Estimates, from a fitted model

For each compound: ML-estimated band gap [eV]; ML-estimated formation energy [eV atom⁻¹]; ML-estimated optical dielectric constant; ML-estimated total thermal conductivity [W/(m K)]; ML-estimated Debye temperature θ_D [kelvins]
TbBi<sub>2</sub>BrSe<sub>4</sub> is 0.91 -1.0 11.2 0.55 180
ScZn<sub>3</sub>CO<sub>3</sub>F<sub>7</sub> is 6.24 -2.7 2.38 1.69 410
MnCuAs<sub>2</sub>O<sub>7</sub> is 2.51 -1.5 3.60 3.56 370
HfTl<sub>2</sub>NiSe<sub>4</sub> is 0.77 -0.75 10.4 0.58 150
Cs<sub>2</sub>PbClBr<sub>4.99</sub>I<sub>0.01</sub> is 2.28 -1.4 3.59 0.363 110
Pb<sub>2</sub>CaMoO<sub>6</sub> is 2.81 -2.0 5.0 1.41 270
Li<sub>0.96</sub>Cu<sub>0.04</sub>NbO<sub>3</sub> is 3.23 -2.8 4.91 3.53 530
AgBi2O0.7I6.3 is 1.26 -0.48 8.0 0.279 110
Sr<sub>3</sub>B<sub>2</sub>N<sub>4</sub> is 3.49 -1.2 3.83 3.28 350
EuNb<sub>0.2</sub>Ta<sub>0.8</sub>NO<sub>2</sub> is 1.44 -2.6 7.3 3.25 420
As0.4In0.6SI is 2.19 -0.44 6.3 0.66 150
Cu<sub>0.08</sub>Ca<sub>0.92</sub>GaO<sub>2</sub> is 3.12 -2.6 3.69 4.14 440
K<sub>3</sub>Sc<sub>2</sub>Se<sub>11</sub>As is 1.70 -1.0 6.0 0.79 190
Cu<sub>3</sub>Li<sub>0.9</sub>Na<sub>0.1</sub>Sn<sub>2</sub>O<sub>6</sub> is 2.27 -1.4 4.55 3.48 380
InSb<sub>0.99</sub>Bi<sub>0.01</sub> is 0.17 -0.15 15.7 9.6 200
Cu0.96Ni0.04CN is 3.49 0.38 3.90 3.23 250
K<sub>3</sub>Bi<sub>6</sub>ClO<sub>10</sub> is 2.86 -1.4 4.17 1.03 200
Zn0.98Cd0.02Te is 2.25 -0.60 7.2 8.2 220
Rb2CdSiS4 (Pmn21) is 3.43 -1.2 3.90 0.78 200
Ca<sub>2</sub>FeWO<sub>6</sub> is 1.37 -2.7 4.82 2.44 450
Li2SiTeO6 is 5.12 -2.2 3.04 4.19 590
Cu<sub>0.3</sub>Na<sub>0.7</sub>In<sub>5</sub>S<sub>8</sub> is 1.90 -0.78 6.4 1.75 250
Cd<sub>0.7</sub>Sr<sub>0.3</sub>F<sub>2</sub> is 7.23 -3.0 2.23 1.90 320
LiMg0.8Co0.2VO4 is 2.33 -2.6 3.65 3.19 580